Estimates for ideal, clean interfaces

ML-r²SCAN+rVV10 predicts that Pm-3m ScPt(111) on P4mm BaTiO3(100) (remark: this method failed a lab check: work of separation) has an ideal work of separation of 2.6 J/m2. ML-r²SCAN+rVV10 predicts that P63/mmc Ti(0001)/Fm-3m PbS(111) (remark: this method failed a lab check: work of separation) has an ideal work of separation of 3 J/m2. ML-r²SCAN+rVV10 gives P-43m Cu3TaS4(110)/Cmc21 Bi2SiO5(100) an ideal work of separation of 0.8 J/m2. ML-r²SCAN+rVV10 gives Pm-3m ScPt(110)/Pnma GdScO3(001) (remark: this method failed a lab check: work of separation) an ideal work of separation of 2.3 J/m2. ML-r²SCAN+rVV10 predicts that I4/mcm Ta2B(101)/P4/mmm MnAl(001) has an ideal work of separation of 4.6 J/m2. ML-r²SCAN+rVV10 gives Pm-3m HoHg(111) on P63/mmc Zr3Al3C5(0001) an ideal work of separation of 2.3 J/m2. ML-r²SCAN+rVV10 gives I-42d ZnCN2(110)/P63/mmc CuScO2(11-22) an ideal work of separation of 1.3 J/m2. ML-r²SCAN+rVV10 predicts that Pm-3m AuZn(111)/I4/m Zr5Te4(100) has an ideal work of separation of 1.1 J/m2.